CdAl2SiP4 in I-42m
functional: ML-DFT (r2SCAN)
Debye temperature of the mean phonon frequency: 547 K

indium(II) sulfide in R-3m
functional: ML-r²SCAN+rVV10
Debye temperature of the mean phonon frequency: 342 K

VNiRbO4 in R-3
functional: ML-r²SCAN+U
Debye temperature of the mean phonon frequency: 672 K

Co6Mn6YB6 in R-3m
functional: ML-DFT (r2SCAN)
Debye temperature of the mean phonon frequency: 608 K

VRb2Ge2Te3S4 in P-1
functional: ML-DFT (r2SCAN)
Debye temperature of the mean phonon frequency: 305 K

W2KSbO8 in P1
functional: ML-DFT (r2SCAN)
Debye temperature of the mean phonon frequency: 683 K

C24H20AlNa in I-42m
functional: ML-r²SCAN+rVV10
Debye temperature of the mean phonon frequency: 2153 K

Rh2Ta2Nd2CaO12 in P6_3mc
functional: ML-DFT (r2SCAN)
Debye temperature of the mean phonon frequency: 670 K

Tl21Li3Rb2Fr14Cl40 in P2_1/c
functional: ML-r²SCAN+rVV10
Debye temperature of the mean phonon frequency: 178 K

CdMgSrP2 in P2_1/m
functional: ML-r²SCAN+rVV10
Debye temperature of the mean phonon frequency: 361 K

Na2UO4 in P2/m
functional: ML-DFT (r2SCAN)
Debye temperature of the mean phonon frequency: 566 K

NaGe3SbN6 in R-3c
functional: ML-DFT (r2SCAN)
Debye temperature of the mean phonon frequency: 797 K